Surrogate-model predictions

Calculations on Fm-3m HfC(100) on Pnnm FeSe2(010) with estimated r2SCAN+rVV10 (remark: this method failed a lab check: work of separation) yield a W<sub>sep</sub> of 0.85 J m⁻².
Calculations on the cerium(001)/rock salt-type niobium carbide (001) interface with estimated r2SCAN+rVV10 (remark: this method has passed no lab check, and failed one on pairs that react) yield a W<sub>sep</sub> of 2.37 J m⁻².
With estimated r2SCAN+rVV10, we obtain for Pt<sub>3</sub>Si(11-1)/ytterbium disilicide (10-11) a W<sub>sep</sub> of 3.19 J m⁻².
Calculations on monoclinic molybdenum dioxide (010)/LaZn<sub>5</sub>(0001) with estimated r2SCAN+rVV10 yield a W<sub>sep</sub> of 1.94 J m⁻².
With estimated r2SCAN+rVV10, we obtain for ZrIr<sub>3</sub>(100)/cubic zinc sulfide (100) (remark: this method failed a lab check: work of separation) a W<sub>sep</sub> of 2.9 J m⁻².
Calculations on divanadium carbide (010)/titanium carbide (100) with estimated r2SCAN+rVV10 yield a W<sub>sep</sub> of 3.46 J m⁻².
Calculations on ruthenium(10-10)/PrMg<sub>2</sub>(100) with estimated r2SCAN+rVV10 yield a W<sub>sep</sub> of 3.72 J m⁻².
With estimated r2SCAN+rVV10, we obtain for dicobalt silicide (100)/Nb<sub>3</sub>Si<sub>2</sub>(100) a W<sub>sep</sub> of 6.07 J m⁻².